Output of a DFT surrogate for materials that may not exist

## tetragonal AgCd₂GaSe₄ in I4̄2m, no. 121, V_Ag (q = 0), silver chemical potential at its upper limit
ML-r2SCAN+rVV10 results
unrelaxed formation energy E_f: 1.13 eV

## antifluorite Ca₂Si, V_Si (q = 0), silicon chemical potential at its upper limit
ML-r2SCAN results
unrelaxed formation energy E_f: 2.98 eV

## DyZr3N2 in I4/mmm, neutral N vacancy, N-rich
ML-r2SCAN results
unrelaxed formation energy E_f: 4.47 eV

## orthorhombic KYZrO₄ in Pmmn, no. 59, V_O (q = 0), oxygen chemical potential at its upper limit
ML-r2SCAN results
unrelaxed formation energy E_f: 6.9 eV